Neural-network predictions for real and hypothetical materials

We ran ML-DFT (r2SCAN) on Mg3Ta3Cu3Ag2Au (space group F-43m) and found that its plasma energy is 3.59 eV. When TaAlTlCo4Ni21 (space group P2_1/m) is calculated with ML-DFT (r2SCAN), the plasma energy is 2.91 eV. We ran ML-DFT (r2SCAN) on Ta2MnNiRu2Rh2 (space group P3m1) and found that its plasma energy is 2.59 eV. We ran ML-DFT (r2SCAN) on Sc3Zn2Al2 (space group C2/m) and found that its plasma energy is 3.15 eV. When Zr4Ti2Pd4W3 (space group Pnma) is calculated with ML-DFT (r2SCAN), the plasma energy is 2.32 eV. We ran ML-DFT (r2SCAN) on Ba3Sr2Mg5Ag5 (space group Amm2) and found that its r2SCAN plasma frequency is 3.00 eV. We ran ML-DFT (r2SCAN) on Ba3Zn2In3 (space group C2/m) and found that its plasma energy is 3.09 eV. When HfIrSn (space group F-43m) is calculated with ML-DFT (r2SCAN), the plasma energy is 4.12 eV. When NiPtCuIn (space group F-43m) is calculated with ML-DFT (r2SCAN), the plasma energy is 6.55 eV. When HfAlPt (space group P4/nmm) is calculated with ML-DFT (r2SCAN), the plasma energy is 4.55 eV. When Sr4PdPtRh3 (space group R-3m) is calculated with ML-DFT (r2SCAN), the plasma energy is 3.05 eV. We ran ML-DFT (r2SCAN) on Y4AuPTe2 (space group P2/m) and found that its plasma energy is 2.54 eV. We ran ML-r²SCAN+rVV10 on Hf3Nb51AlFe (space group Pnc2) and found that its plasma energy is 4.23 eV. We ran ML-DFT (r2SCAN) on Hf2Rh3Ge9 (space group I4mm) and found that its plasma energy is 2.76 eV. We ran ML-DFT (r2SCAN) on Y2Ni4AuSn3 (space group P-4m2) and found that its plasma energy is 4.35 eV. When Ba6Zn2Al (space group Immm) is calculated with ML-DFT (r2SCAN), the plasma energy is 1.55 eV. We ran ML-DFT (r2SCAN) on Ni6BAsP (space group C2) and found that its plasma energy is 3.25 eV. We ran ML-DFT (r2SCAN) on ScCdFe (space group P-6m2) and found that its plasma energy is 3.48 eV. We ran ML-DFT (r2SCAN) on Fe16Cu3Ni12Au (space group P2/m) and found that its plasma energy is 5.63 eV. When CrRh2Ir5 (space group R-3m) is calculated with ML-DFT (r2SCAN), the plasma energy is 7.06 eV. We ran ML-DFT (r2SCAN) on Hf5Ti3P3C2N3 (space group Immm) and found that its plasma energy is 3.56 eV. We ran ML-DFT (r2SCAN) on Sc2HfPd (space group P4/mmm) and found that its plasma energy is 4.00 eV. We ran ML-DFT (r2SCAN) on TaGa2Bi2O7 (space group Cmcm) and found that its plasma energy is 2.87 eV. We ran ML-DFT (r2SCAN) on Pt2PSe3 (space group Imm2) and found that its plasma energy is 3.27 eV. We ran ML-DFT (r2SCAN) on Sr2Cu3Zn (space group Fmmm) and found that its r2SCAN plasma frequency is 5.02 eV. We ran ML-DFT (r2SCAN) on YbMnSn (space group Pnma) and found that its plasma energy is 1.31 eV. When Ba5ZnAsPt6 (space group R-3m) is calculated with ML-DFT (r2SCAN), the plasma energy is 2.45 eV. When TiAu5 (space group Cmmm) is calculated with ML-DFT (r2SCAN), the plasma energy is 3.87 eV. When Ti3Mg2Zn (space group P4/mmm) is calculated with ML-DFT (r2SCAN), the plasma energy is 2.51 eV. We ran ML-DFT (r2SCAN) on Y2CoGa (space group Amm2) and found that its plasma energy is 2.25 eV. We ran ML-r²SCAN+rVV10 on TiV3Se8 (space group R-3m) and found that its plasma energy is 1.70 eV. When Ba8SrAu5 (space group C2/m) is calculated with ML-DFT (r2SCAN), the plasma energy is 1.76 eV.